# Machine-learning estimates for known or invented materials

ML-hybrid DFT (HSE06) run on ordered FrK0.5Rb0.5H2Cl4 [#97] finished: predicted energy band gap = 6.47 eV